ML estimates for possibly hypothetical materials (not calculations).

formula; symmetry; functional; DFT+SOC formation energy [eV/atom]
Na6Li12Ge4Pb2O21; P-1, No. 2; ML-r2SCAN meta-GGA; -1.89
NbTi4Ta3C4; C222, No. 21; ML-r2SCAN meta-GGA; -0.71